Estimated by a model fitted to DFT

film of Im-3m V(110) on P-62m SrP(10-10); ML-r2SCAN+rVV10 (remark: this method failed a lab check: work of separation); work of separation: 2.58 J/m^2
Fm-3m Au(111) on Fd-3m La2Hf2O7(110); ML-r2SCAN+rVV10 (remark: this method failed a lab check: work of separation); work of separation: 0.67 J/m^2
film of I4/mcm Zr₂Ni(110) on Pm-3m ScPt(111); ML-r2SCAN+rVV10; work of separation: 3.37 J/m^2
P21/m PbTi3O7(001) on Pmc21 InGaN2(110) [wurtzite (10-10)]; ML-r2SCAN+rVV10; work of separation: 1.28 J/m^2
film of P4/nmm TaMoN(001) on P-1 Ca₂V₂O₇(100); ML-r2SCAN+rVV10 (remark: this method failed a lab check: work of separation); work of separation: 2.08 J/m^2
R-3m NaLuS2(10-14) on Cc Cu2GeSe3(010); ML-r2SCAN+rVV10; work of separation: 0.59 J/m^2
film of Pm-3m RuAl(111) on Pnnm Zr₂Se(010); ML-r2SCAN+rVV10; work of separation: 4.3 J/m^2
Au(001) in contact with K2NiF4-type Sr₂TiO₄(001); ML-r2SCAN+rVV10 (remark: this method failed a lab check: a work of adhesion's change between two substrates); work of separation: 0.87 J/m^2
film of P6₃/mmc NiSb(10-10) on Cmcm ZrGe₂(001); ML-r2SCAN+rVV10; work of separation: 1.32 J/m^2
film of P-3m1 MgBe₂N₂(0001) on Ama2 Sr₂SnS₄(100); ML-r2SCAN+rVV10; work of separation: 0.35 J/m^2
film of R-3m AgScO₂(0001) on P-31m PbSb₂O₆(11-20); ML-r2SCAN+rVV10; work of separation: 1.1 J/m^2
film of Fd-3m MgAl₂O₄(100) on P-42m AgIn₅Se₈(001); ML-r2SCAN+rVV10; work of separation: 0.61 J/m^2
Cmcm YGe(010) on Fm-3m LiF(100); ML-r2SCAN+rVV10 (remark: this method failed a lab check: work of separation); work of separation: 0.55 J/m^2
film of Pmmn Ag₃Sn(001) on Pmn2₁ WTe₂(001); ML-r2SCAN+rVV10; work of separation: 0.64 J/m^2
P-62m TaN(11-20) on P63/mmc Nb2AlC(0001); ML-r2SCAN+rVV10; work of separation: 4.73 J/m^2
film of P4/mmm FePt(100) on I4/mmm WSi₂(110); ML-r2SCAN+rVV10; work of separation: 4.34 J/m^2